ML estimates for real and hypothetical materials (not simulated directly)

We ran ML-HSE06 on C₁₆H₁₄N₄O (P2₁, no. 4) (remark: without LO-TO splitting) and found that its highest phonon wavenumber at q = 0 (without LO–TO splitting) is 3292 cm⁻¹.

When Li₄MnZn₄Fe₂O₁₁ (C2/m, no. 12) is calculated with ML-r2SCAN+U (remark: without LO-TO splitting), the highest phonon wavenumber at q = 0 (without LO–TO splitting) is 632 cm⁻¹.

When NiPd₇ (P6̄m2, no. 187) is calculated with ML-r2SCAN (remark: without LO-TO splitting), the highest phonon wavenumber at q = 0 (without LO–TO splitting) is 226 cm⁻¹.

When Bi(SO3)Cl (P212121) is calculated with ML-r2SCAN (remark: without LO-TO splitting), the highest phonon wavenumber at q = 0 (without LO–TO splitting) is 1058 cm⁻¹.

We ran ML-r2SCAN on Sc₂OSe₂ (Pnma, no. 62) (remark: without LO-TO splitting) and found that its highest phonon wavenumber at q = 0 (without LO–TO splitting) is 586 cm⁻¹.

We ran ML-r2SCAN+rVV10 on Ba₃Ca₂I₄Br₆ (P2₁/c, no. 14) (remark: without LO-TO splitting) and found that its highest phonon wavenumber at q = 0 (without LO–TO splitting) is 202 cm⁻¹.

We ran ML-r2SCAN on ZrSnSe₂S₂ (Pmn2₁, no. 31) (remark: without LO-TO splitting) and found that its highest phonon wavenumber at q = 0 (without LO–TO splitting) is 322 cm⁻¹.

When LiZrCoSn (F4̄3m, no. 216) is calculated with ML-r2SCAN (remark: without LO-TO splitting), the highest phonon wavenumber at q = 0 (without LO–TO splitting) is 363 cm⁻¹.

We ran ML-r2SCAN on Li3Ni5Ge2O14 (P21/c) (remark: without LO-TO splitting) and found that its highest phonon wavenumber at q = 0 (without LO–TO splitting) is 757 cm⁻¹.

We ran ML-r2SCAN+rVV10 on SrP₂H₄₀C₁₅O₁₆ (C2/c, no. 15) (remark: without LO-TO splitting) and found that its highest phonon wavenumber at q = 0 (without LO–TO splitting) is 3512 cm⁻¹.

When Sr₂ZnWO₆ (I4/m, no. 87) is calculated with ML-r2SCAN (remark: without LO-TO splitting), the highest phonon wavenumber at q = 0 (without LO–TO splitting) is 839 cm⁻¹.

When KMgF₃ (P2₁, no. 4) is calculated with ML-r2SCAN+U (remark: without LO-TO splitting), the highest phonon wavenumber at q = 0 (without LO–TO splitting) is 513 cm⁻¹.

We ran ML-r2SCAN on TlAsO₂ (Pbcm, no. 57) (remark: without LO-TO splitting) and found that its highest phonon wavenumber at q = 0 (without LO–TO splitting) is 753 cm⁻¹.

When CrSO5 (P1) is calculated with ML-r2SCAN (remark: without LO-TO splitting), the highest phonon wavenumber at q = 0 (without LO–TO splitting) is 1177 cm⁻¹.

When Sr₅Sc₆V₄O₂₄ (I4₁22, no. 98) is calculated with ML-HSE06 (remark: without LO-TO splitting), the highest phonon wavenumber at q = 0 (without LO–TO splitting) is 924 cm⁻¹.

We ran ML-r2SCAN+U on Mn₃Sn(PO₄)₄ (Pm, no. 6) (remark: without LO-TO splitting) and found that its highest phonon wavenumber at q = 0 (without LO–TO splitting) is 1199 cm⁻¹.